Machine-learning estimates for real and hypothetical materials (not calculations).

Within ML-r²SCAN+U, NiWO4 in P2/c (at 300 K) is found to have an isotopically pure lattice thermal conductivity of 9.4 W/(m K).

Cu₂MoO₆ in Fddd (temp. 300 K) was studied in ML-r2SCAN, where its isotopically pure lattice thermal conductivity equals 5.2 W/(m K).

Within ML-r2SCAN, HgIn2Se2 in P-6m2 (temperature: 300) is found to have a mean lattice thermal conductivity with one isotope of each element at 300 K by the Boltzmann equation in r2SCAN of 1.76 W/(m K).

Within ML-r2SCAN, MgZr₂HgS₅ in R3 (temperature: 300) is found to have a mean lattice thermal conductivity with one isotope of each element at 300 K by the Boltzmann equation in r2SCAN of 1.58 W/(m K).

Within ML-r2SCAN, MgV₂O₆ (magnesium metavanadate) in C2/c (temp. 300 K) is found to have an isotopically pure lattice thermal conductivity of 3.3 W/(m K).

Within ML-r2SCAN, Al₄V₄Cu₃Ru₂O₂₀ in Pm is found to have a mean lattice thermal conductivity with one isotope of each element at 300 K by the Boltzmann equation in r2SCAN of 6.2 W/(m K).

Within ML-r2SCAN, InHg2BP2S2 in P1 (temperature: 300) is found to have a mean lattice thermal conductivity with one isotope of each element at 300 K by the Boltzmann equation in r2SCAN of 1.14 W/(m K).

Na₂Hg(CO₃)₂ in R3̄ (temp. 300 K) was studied in ML-r2SCAN, where its isotopically pure lattice thermal conductivity equals 1.50 W/(m K).

Within ML-r2SCAN, BaSn2S3 in C2 (at 300 K) is found to have an isotopically pure lattice thermal conductivity of 0.78 W/(m K).

SnPt₇S₂O₁₄ in P3̄m1 (temp. 300 K) was studied in ML-r²SCAN+U, where its isotopically pure lattice thermal conductivity equals 28.6 W/(m K).

Within ML-r2SCAN, KDyO₂ in R3̄m (temp. 300 K) is found to have an isotopically pure lattice thermal conductivity of 8.9 W/(m K).

Within ML-r²SCAN+rVV10, LiCuSe in Cmcm is found to have a mean lattice thermal conductivity with one isotope of each element at 300 K by the Boltzmann equation in r2SCAN of 2.22 W/(m K).

Within ML-r²SCAN+U, Li₄Cr₅F₃₀ in P1̄ (temp. 300 K) is found to have an isotopically pure lattice thermal conductivity of 0.96 W/(m K).

Mg₂Tl₂W₂Se₉ in P2₁/c (temp. 300 K) was studied in ML-r²SCAN+rVV10, where its isotopically pure lattice thermal conductivity equals 0.39 W/(m K).

BaBe₂Bi₂ in Pnma (temperature: 300) was studied in ML-r²SCAN+rVV10, where its mean lattice thermal conductivity with one isotope of each element at 300 K by the Boltzmann equation in r2SCAN equals 3.7 W/(m K).

Within ML-r²SCAN+rVV10, Ba₂CdTe₃ in Cm is found to have a mean lattice thermal conductivity with one isotope of each element at 300 K by the Boltzmann equation in r2SCAN of 0.92 W/(m K).